Crystal	Space group	System	Method	Work function φ [eV]
magnesium nickel germanide (Mg2Ni6Ge)	Immm	(121) surface plane	ML-r²SCAN	4.4
BiAs3Se3(0001) slab	R-3m	-	ML-r2SCAN+rVV10	4.9
Ti2Au	I4/mmm	(001) surface	ML-r²SCAN	4.4
barium copper arsenide (BaCu2As2)	I4/mmm	(103) surface plane	ML-r²SCAN	3.7
iron rhodium germanide (Fe3Rh4Ge)	Im-3m	(310) surface plane	ML-r²SCAN	4.3
AuGaTe2	R3m	(10-14) surface	ML-r2SCAN+rVV10	4.9
intermetallic Ca2Ni3In(01-12) slab	R-3m	-	ML-r²SCAN	3.1
intermetallic Mg7NiAl2(012) slab	P21	-	ML-r²SCAN	3.7
iron nickel silicide (Fe4Ni15Si)	P4/mmm	(110) surface plane	ML-r²SCAN	4.5
Li2IrIn8	P4/mmm	(112) surface	ML-r²SCAN	4.0
tantalum molybdenum carbide (TaMoC2)	C2/m	(10-7) surface plane	ML-r²SCAN	3.9
Ba3Sc18Al17In2	Immm	(001) surface	ML-r²SCAN	2.1